orthorhombic Rh$_{3}$PtZn$_{2}$ in No. 62, $\mathrm{V_{Pt}}^{0}$ center, Pt-rich regime / ML-DFT (r2SCAN) / formation energy: 1.66 eV
zinc-blende SnSi, $\mathrm{V_{Si}}^{0}$ center, Si-rich regime / ML-DFT (r2SCAN) / formation energy: 2.10 eV
MgCoB2 in R-3m, neutral B vacancy, B-rich / ML-DFT (r2SCAN) / formation energy: 1.49 eV
cubic HfTaCr$_{4}$ in No. 216, $\mathrm{V_{Hf}}^{0}$ center, Hf-rich regime / ML-DFT (r2SCAN) / formation energy: 4.92 eV
Ruddlesden–Popper Ba$_{3}$Zr$_{2}$O$_{7}$, $\mathrm{V_{O}}^{0}$ center, O-rich regime / ML-DFT (r2SCAN) / formation energy: 6.59 eV
monoclinic ScSbO in No. 11, $\mathrm{V_{Sc}}^{0}$ center, Sc-rich regime / ML-DFT (r2SCAN) / formation energy: 5.37 eV
hexagonal Al$_{2}$SiO$_{4}$Cl$_{2}$ in No. 193, $\mathrm{V_{Si}}^{0}$ center, Si-rich regime / ML-DFT (r2SCAN) / formation energy: 14.12 eV
Ti7TaO16 in P-42m, neutral O vacancy, O-rich / ML-DFT (r2SCAN) / formation energy: 5.32 eV
SiIrIn2 in Cmcm, neutral Si vacancy, Si-rich / ML-DFT (r2SCAN) / formation energy: 0.76 eV
monoclinic Sn$_{4}$CuAl$_{3}$O$_{12}$ in No. 14, $\mathrm{V_{O}}^{0}$ center, O-rich regime / ML-DFT (r2SCAN) / formation energy: 3.88 eV
tetragonal YRu$_{2}$P$_{2}$ in No. 139, $\mathrm{V_{Y}}^{0}$ center, Y-rich regime / ML-DFT (r2SCAN) / formation energy: 3.50 eV
monoclinic C$_{10}$H$_{11}$MnO$_{3}$ in No. 11, $\mathrm{V_{H}}^{0}$ center, H-rich regime / ML-DFT (r2SCAN) / formation energy: 1.70 eV